MoNi3–In2AsP(110) interface | ML-r2SCAN with HSE06 band edges (remark: this method failed a lab check) | electron barrier: -0.11 eV
Pt7Cu–ZnTe(110) interface | ML-r2SCAN with HSE06 band edges (remark: this method failed a lab check) | electron barrier: 1.13 eV
ScPt3–Si(110) interface, with segregated Ge | ML-r2SCAN with HSE06 band edges (remark: this method failed a lab check) | electron barrier: 0.60 eV
Pt3Sn–ZnO(10-10) interface | ML-r2SCAN with HSE06 band edges (remark: this method failed a lab check) | electron barrier: 0.19 eV
PdIn–H-terminated diamond(001) interface | ML-r2SCAN with HSE06 band edges (remark: this method failed a lab check) | electron barrier: 4.91 eV
TaS2–Si(001) interface, with segregated As | ML-r2SCAN with HSE06 band edges (remark: this method failed a lab check) | electron barrier: 0.19 eV
PtSb–Si(001) interface, with segregated Ba | ML-r2SCAN with HSE06 band edges (remark: this method failed a lab check) | electron barrier: 0.55 eV
TaPt2–GaN(000-1) interface | ML-r2SCAN with HSE06 band edges (remark: this method failed a lab check) | electron barrier: 1.32 eV
LaSi on 6H-SiC(0001) | ML-r2SCAN with HSE06 band edges (remark: this method failed a lab check) | electron barrier: 0.75 eV
Pt5Ga3–GaN(0001) interface | ML-r2SCAN with HSE06 band edges (remark: this method failed a lab check) | electron barrier: 1.30 eV
Y3Au2–GaN(000-1) interface | ML-r2SCAN with HSE06 band edges (remark: this method failed a lab check) | electron barrier: 0.58 eV
ScCu–diamond(110) interface | ML-r2SCAN with HSE06 band edges (remark: this method failed a lab check) | electron barrier: 4.38 eV
TaRu–BP(001) interface | ML-r2SCAN with HSE06 band edges (remark: this method failed a lab check) | electron barrier: 1.20 eV
Ti2Ga3–3C-SiC(001) interface | ML-r2SCAN with HSE06 band edges (remark: this method failed a lab check) | electron barrier: 0.36 eV
RuGa–Si(110) interface | ML-r2SCAN with HSE06 band edges (remark: this method failed a lab check) | electron barrier: 0.62 eV
CuTe on Ge(110) | ML-r2SCAN with HSE06 band edges (remark: this method failed a lab check) | electron barrier: 0.54 eV